Estimated by a model fitted to DFT

Within ML-r2SCAN+rVV10, a cubic ZrO2(111)/tetragonal ZnF2(100) stack is found to have a work of separation of 1.65 J/m2.
Within ML-r2SCAN+rVV10, a cubic PrH2(110)/orthorhombic Hf3AlN(010) stack is found to have a work of separation of 1.97 J/m2.
a tetragonal TiAl(101)/cubic AlP(110) stack was studied in ML-r2SCAN+rVV10 (remark: this method failed a lab check: work of separation), where its work of separation equals 1.98 J/m2.
a cubic ZnSe(111)B/α-CaF2(111) stack was studied in ML-r2SCAN+rVV10, where its work of separation equals 0.55 J/m2.
Within ML-r2SCAN+rVV10, a cubic Laves phase MgCu2(100)/TiAl3-type NbGa3(001) stack is found to have a work of separation of 2.69 J/m2.
Within ML-r2SCAN+rVV10, a B35 CoSn(0001)/cubic YB12(111) stack is found to have a work of separation of 5.37 J/m2.
Within ML-r2SCAN+rVV10, a marcasite-type NiSb2(010)/tetragonal Nb21S8(110) stack is found to have a work of separation of 2.94 J/m2.
Within ML-r2SCAN+rVV10, a tetragonal Pd4Se(110)/kesterite-type Cu2ZnSnS4(100) stack (remark: this method failed a lab check: work of separation) is found to have a work of separation of 2.23 J/m2.
an orthorhombic Cu3Ge(001)/CsCl-type HoMg(100) stack was studied in ML-r2SCAN+rVV10, where its work of separation equals 2.73 J/m2.
a body-centered cubic Mo(100)/tetragonal TbPO4(110) stack was studied in ML-r2SCAN+rVV10 (remark: this method failed a lab check: work of separation), where its work of separation equals 1.55 J/m2.
Within ML-r2SCAN+rVV10, a tetragonal RbN3(101)/orthorhombic CaSc2O4(001) stack is found to have a work of separation of 0.83 J/m2.
Ni(001) on OsO2(101) (rutile structure) was studied in ML-r2SCAN+rVV10 (remark: this method has passed no lab check, and failed one on pairs that react), where its work of separation equals 3.11 J/m2.
Within ML-r2SCAN+rVV10, a half-Heusler TmNiSb(110)/spinel MgSc2S4(110) stack is found to have a work of separation of 1.33 J/m2.
a CsCl-type TbMg(111)/face-centered cubic Pt(110) stack was studied in ML-r2SCAN+rVV10, where its work of separation equals 4.88 J/m2.
a MgCu2-type ScNi2(100)/CsCl-type YAg(100) stack was studied in ML-r2SCAN+rVV10, where its work of separation equals 3.1 J/m2.
I4/mcm W5Si3(110) on Fd-3m YNi2(100) was studied in ML-r2SCAN+rVV10, where its work of separation equals 3.67 J/m2.
Within ML-r2SCAN+rVV10, a cubic TbHg(111)/cubic Ir(100) stack is found to have a work of separation of 4.45 J/m2.
Pmn21 Cu2ZnSiS4(010) on R-3m RbDyS2(0001) was studied in ML-r2SCAN+rVV10, where its work of separation equals 0.21 J/m2.
Within ML-r2SCAN+rVV10, a face-centered cubic Al(111)/A15 W(100) stack is found to have a work of separation of 4.36 J/m2.
Fm-3m ZrB12(100) on P4/nmm SnO(001) was studied in ML-r2SCAN+rVV10 (remark: this method failed a lab check: work of separation), where its work of separation equals 1.27 J/m2.
P6/mmm TiB2(0001) on Cmcm SrSn(001) was studied in ML-r2SCAN+rVV10, where its work of separation equals 2.17 J/m2.
Within ML-r2SCAN+rVV10, Pm-3m YMg(111) on Fm-3m Ir(100) is found to have a work of separation of 4.5 J/m2.
a monoclinic HfTe3(001)/cubic YSb(100) stack was studied in ML-r2SCAN+rVV10, where its work of separation equals 0.52 J/m2.
a rhombohedral PdCoO2(0001)/ζ-Fe2N-type V2C(110) stack was studied in ML-r2SCAN+rVV10, where its work of separation equals 5.73 J/m2.